To the reader: each result here is what a machine-learned model estimates the named functional would give, not a calculation or measurement. Some random noise has been added.

Based on ML-predicted HSE06, the binding energy (neutral pair relative to its separate neutral parts, positive if bound) for Ru on the Ge sublattice as a nearest neighbour of interstitial B in quartz-type GeO2 is estimated at 5.0 eV.
Estimated binding energy for the 1NN complex of one H atom adsorbed on the sheet with N substituting for S in monolayer MoS2 (remark: all defects neutral) (ML-predicted HSE06): 3.1 eV.
In ML-predicted HSE06, the complex binding energy (sum of the two neutral formation energies minus that of the neutral pair) associated with one Zr atom in an interstitial position with substitutional P on the O site as its nearest neighbour in In2O3 is 2.0 eV.
The ML-predicted HSE06 binding energy (drop in energy from two distant neutral defects to one neutral pair) for C substituting for N and an interstitial Pd atom side by side in GaN (P63mc) is about 3.0 eV.
For reference, the ML-predicted HSE06 pair dissociation energy (energy needed to split the neutral pair into isolated neutral defects) for a single Li interstitial adjacent to Cl on the O sublattice in rutile GeO2 is -0.1 eV.
Evaluating the neutral complex binding energy for a defect pair in La2O3 (P-3m1) with Ca on the La sublattice next to the Se_O substitutional defect with ML-predicted HSE06 gives 0.16 eV.
For an extra Cl atom between lattice sites directly beside an interstitial Ru atom in α-Al2O3, the ML-predicted HSE06 pairing energy (isolated neutral defects minus neutral pair, positive if bound) is 5.68 eV.
Question: For the nearest-neighbour configuration of one Ag atom adsorbed on the sheet and a single H atom replacing Se in monolayer WSe2, what is the defect binding energy (pair and separate parts all uncharged, positive means bound) in ML-predicted HSE06? Answer: 2.2 eV.
In the ML-predicted HSE06 description of the first-neighbour pair formed by one Se atom in place of a host O atom and one Sc atom in an interstitial position in Sc2O3 (Ia-3), the binding energy (drop in energy from two distant neutral defects to one neutral pair) is 0.01 eV.
For cubic BN containing As at a site normally held by N and the Al_i defect as nearest neighbours (remark: all defects neutral), ML-predicted HSE06 gives the pairwise binding energy as 0.1 eV.
For the neutral-state binding energy of polar orthorhombic HfO2 with the Fe_Hf substitutional defect sitting right next to the C interstitial, ML-predicted HSE06 yields about 3.9 eV.
